ML estimates:

According to ML-r2SCAN with HSE06 band edges, InGaAs2(110) covered by VPt3 (remark: this method failed a lab check) has a Schottky barrier height for electrons of -0.06 eV.

According to ML-r2SCAN with HSE06 band edges, PtAl2 on c-BN(110) (remark: this method failed a lab check) has a Schottky barrier height for electrons of 2.65 eV.

At the ML-r2SCAN with HSE06 band edges level, Si(100) covered by Hf5Si3 (remark: this method failed a lab check) shows a Schottky barrier height for electrons of 0.30 eV.

At the ML-r2SCAN with HSE06 band edges level, InP(110) covered by ScNiGa2 (remark: this method failed a lab check) shows a Schottky barrier height for electrons of 0.16 eV.

According to ML-r2SCAN with HSE06 band edges, Ge(111) covered by ErH2 (remark: this method failed a lab check; 4f levels left out) has a Schottky barrier height for electrons of 0.39 eV.

At the ML-r2SCAN with HSE06 band edges level, ZnO(10-10) covered by TaCr2 (remark: this method failed a lab check) shows a Schottky barrier height for electrons of -0.10 eV.

According to ML-r2SCAN with HSE06 band edges, Si(110) covered by V3Sn (remark: this method failed a lab check) has a Schottky barrier height for electrons of 0.38 eV.

According to ML-r2SCAN with HSE06 band edges, β-Ga2O3(001) covered by RhSb (remark: this method failed a lab check) has a Schottky barrier height for electrons of 1.14 eV.

According to ML-r2SCAN with HSE06 band edges, Si(111) covered by HfGa3 (remark: this method failed a lab check) has a Schottky barrier height for electrons of 0.45 eV.

At the ML-r2SCAN with HSE06 band edges level, ZrAg on GaP(001) (remark: this method failed a lab check) shows a Schottky barrier height for electrons of 1.02 eV.

According to ML-r2SCAN with HSE06 band edges, 4H-SiC(000-1) covered by Co (remark: this method failed a lab check) has a Schottky barrier height for electrons of 1.35 eV.

At the ML-r2SCAN with HSE06 band edges level, Y2C on 4H-SiC(000-1) (remark: this method failed a lab check) shows a Schottky barrier height for electrons of 2.42 eV.

According to ML-r2SCAN with HSE06 band edges, Ga2AsP(001) covered by TaNi3 (remark: this method failed a lab check) has a Schottky barrier height for electrons of 1.07 eV.

At the ML-r2SCAN with HSE06 band edges level, Ge(111) covered by HfAl3 (remark: this method failed a lab check) shows a Schottky barrier height for electrons of 0.52 eV.

According to ML-r2SCAN with HSE06 band edges, V3Ir on CdZnTe2(001) (remark: this method failed a lab check) has a Schottky barrier height for electrons of 0.93 eV.

At the ML-r2SCAN with HSE06 band edges level, Ga2AsSb(110) covered by VPt3 (remark: this method failed a lab check) shows a Schottky barrier height for electrons of 0.16 eV.